# A fitted model's guesses for known or invented materials (not simulated directly)

Compound & Space group & Method & Remark & Result \\
\hline
melt-quenched amorphous (SiO2)0.71(TiO2)0.29 & - & ML-r²SCAN & a learned potential made the glass & per-atom formation energy -2.94 eV atom⁻¹ \\
TlNdMo2O8 & P4/nnc & ML-r²SCAN & - & B_0 55 GPa \\